Machine-learning estimates, not calculations

4H-SiC (P63mc), substitutional Cu on the C site next to the Ga_Si substitutional defect | ML-predicted HSE06 | stabilization energy of the pair in Cu_C(-1) + Ga_Si(-1) → Cu_C–Ga_Si(-2): -0.15 eV
wurtzite GaN (P63mc), 1NN complex of Te substituting for N with substitutional C on the N site | ML-HSE06 | E_B (neutral): 3.04 eV
c-BN, Mg on B's site next to Ta on B's site | estimated HSE06 | stabilization energy of the pair in Mg_B(-1) + Ta_B(+1) → Mg_B–Ta_B(0): 1.08 eV
bixbyite In2O3 (Ia-3), Be_In-Sn_In pair | surrogate HSE06 | energy lowering upon pairing, Be_In(-1) + Sn_In(+1) → Be_In–Sn_In(0): 0.43 eV